Approximate values from a learned model for materials that may not exist (not first-principles results).

When tetragonal LaMg4Rh2 (P42/mnm, #136) is calculated with ML-DFT-r2SCAN, the predicted band gap is 0.00 eV.
When a C-for-N substitution in orthorhombic ZnSiN2 (Pna21, #33) is calculated with ML-r²SCAN with HSE06 band edges (remark: further charges may be stable), the ε(−/0) − Ev is 1.81 eV.
When rhombohedral NaBrO3 (R3m, #160) is calculated with ML-DFT-HSE06, the clamped-ion dielectric permittivity ε(∞) is 2.64.
We ran ML-r²SCAN+rVV10 on monolayer tin selenide supported on nickel(100) and found that its rigid work of separation is 2.90 J m-2.
We ran ML-r²SCAN+U and HSE06 on monoclinic Mg3NiAu2F12 (P21, #4) and found that its clamped-ion dielectric permittivity ε(∞) is 2.46.
We ran an ML model of the study of a defect (r²SCAN, against HSE06's band edges) on interstitial Ni in In2Ge2O7 (Fd-3m) (remark: further charges may be stable) and found that its mid-gap defect formation energy in the most favourable chemical-potential limit is 0.85 eV.
We ran ML-r²SCAN+rVV10 with HSE06 band edges on a Sr vacancy in cubic SrAgAsS3 (P213, #198) (in the growth environment that most promotes this defect) (remark: further charges may be stable) and found that its ΔHf (EF = E_VBM + Eg/2) is 0.66 eV.
When a GaLa/a-SiO2 stack is calculated with ML-DFT-r2SCAN (remark: a learned potential made the glass), the unrelaxed work of adhesion is 2.10 J m-2.
We ran ML-DFT-r2SCAN on tetragonal Y2Ir5InSi2 (P4/mbm, #127) and found that its ΔEf is -0.89 eV/atom.
When tetragonal Ag3GaSiO5 (P4/n, #85) is calculated with ML-DFT-r2SCAN, the effective hole mass is 2.13 mₑ.
We ran ML-DFT-r2SCAN on orthorhombic YbPdInGa (2 0 1) (Pnma, #62) and found that its work function φ is 3.76 eV.
When the red lead (100) [Pbam]/magnesium aluminate (110) [Fd-3m] heterojunction is calculated with ML-r²SCAN+rVV10 with HSE06 band edges, the valence band offset of Pb3O4 with respect to MgAl2O4 is 1.16 eV.
When a single tellurium impurity atom in fcc Rh is calculated with ML-DFT-r2SCAN, the enthalpy of solution from the pure element is 0.37 eV.
When a P vacancy in tetragonal HgP2 (P43212, #96) (in the growth environment that most promotes this defect) is calculated with ML-r²SCAN with HSE06 band edges (remark: further charges may be stable), the ΔHf (EF = E_VBM + Eg/2) is 1.57 eV.
We ran ML-DFT-r2SCAN on non-crystalline 73SiO2-27TeO2 (mol%) (remark: a learned potential made the glass) and found that its static relative permittivity εr is 6.40.
When tetragonal Ca2Mn2Si3Ni (P-4, #81) is calculated with ML-DFT-r2SCAN, the predicted band gap is 0.00 eV.
We ran ML-r²SCAN with HSE06 band edges on the gallium antimonide (100)/HfRu interface (remark: this method failed a lab check) and found that its barrier height ΦBn is 0.38 eV.
When MgTi2SnPt5 (Pmm2) is calculated with ML-DFT-r2SCAN, the predicted band gap is 0.00 eV.
We ran ML-r²SCAN with HSE06 band edges on a Tl-for-Pb substitution in tetragonal Pb4ZrTi3O12 (I4mm, #107) (in the growth environment that most promotes this defect) (remark: further charges may be stable) and found that its ΔHf (EF = E_VBM + Eg/2) is -0.04 eV.
We ran ML-r²SCAN+rVV10 with HSE06 band edges on the silica(101) [I-42d]/Ca5P3O12F(11-20) [P63/m] heterojunction and found that its valence band offset of SiO2 with respect to Ca5P3O12F is -1.36 eV.
We ran ML-r²SCAN with HSE06's shift on non-crystalline 79.6ZrO2-18.4SrO-2P2O5 (mol%) (remark: a learned potential made the glass; this method failed a lab check) and found that its predicted optical band gap (Tauc) is 5.22 eV.
When a Ni3Pt/a-ZrO2 stack is calculated with ML-DFT-r2SCAN (remark: a learned potential made the glass), the unrelaxed work of adhesion is 1.90 J m-2.
When monolayer platinum disulfide supported on antimony(0001) is calculated with ML-r²SCAN+rVV10 with HSE06 band edges (remark: this method failed a lab check), the barrier height ΦBn is 0.45 eV.
When Ti2Al3ZnGa2Fe4 (I4/mmm) is calculated with ML-DFT-r2SCAN, the bulk modulus B is 123 GPa.